Surrogate-model predictions for possibly hypothetical materials.

Calculations on (Ge,Ca)O_x-inserted amorphous SiO₂/HfO₂ at a cation dose of 3.6×10¹⁴ cm⁻² (50% Ge, 50% Ca) with ML-DFT (r2SCAN) (remark: a learned potential made the glass; this method failed a lab check; the HfO2 is largely crystalline) yield a V_t shift of -0.468 V.